Surrogate-model predictions

the TaB2(10-11)/ScSi(010) interface was studied in surrogate r2SCAN+rVV10, where its interfacial work of separation equals 2.21 J/m².
MoSi2(001) (molybdenum disilicide type) covered by Cu3Au(111) was studied in surrogate r2SCAN+rVV10 (remark: this method has passed no lab check, and failed one on pairs that react), where its interfacial work of separation equals 3.08 J/m².